At the ML-r²SCAN+rVV10 with HSE06 band edges level, 1L-Bi2Te3 on a Mg (10-10) electrode (remark: this method failed a lab check) shows an n-type barrier height of -0.9 eV. According to ML-r²SCAN, Co5Si11Y7 [P-3m1] has an average linear thermal expansion coefficient at 300 K of 9 ppm/°C. At the ML-r²SCAN level, AgF4NaO4V2 [P2/c] shows an effective hole mass of 14 m_0. According to ML-r²SCAN+U, LaCrO3 [Pnma] (remark: without LO-TO splitting) has a highest-frequency Γ mode without LO–TO splitting of 716 cm^-1.